These calculated values have been blurred a little, so none is exact.

The value we adopt for the approximate r2SCAN segregation energy (from the interior of Ge) of Pb substituting for Ge or Si at the Ge/Si(110) heterointerface (0.8×10¹⁴ cm⁻²) is about -0.11 eV.
In approximate r2SCAN, the activation energy of diffusion associated with the vanadium–vacancy pair moving on the cobalt sublattice in cobalt metal (No. 194, hcp) is 2.5 eV.
With the approximate r2SCAN with HSE06 band edges functional, the hole barrier for the TiIr/InGaP2 (001) interface (remark: this method failed its lab check) works out to about 1.2 eV.
For a system consisting of a vacancy of O next to a vacancy of O in cubic Sc2O3 (Ia-3), the approximate PBE0 binding energy (positive if they attract) (v_O(+1) + v_O(+2) → v_O–v_O(+3)) is about -0.05 eV.
When P63mc PbI2(0001) [4H polytype] on P-6m2 InSe(0001) is treated with approximate r2SCAN+rVV10 with HSE06 band edges, the valence offset (film less substrate) is -1.04 eV.
Note that the approximate r2SCAN+rVV10 work of separation for the rhodium (001)/BaO-terminated barium stannate (001) interface (remark: this method failed a lab check: a work of adhesion's change between two substrates) is 1.33 J/m².
Note that the approximate r2SCAN+rVV10 with HSE06 band edges conduction offset (film less substrate) for orthorhombic calcium sulfate (001)/orthorhombic indium phosphate (001) is about 3.59 eV.
The approximate r2SCAN+rVV10 with HSE06 band edges prediction for the hole barrier from the lower sheet into the upper of monolayer PtSTe stacked on monolayer platinum diselenide (remark: this method failed a lab check: barrier for holes) is -0.81 eV.
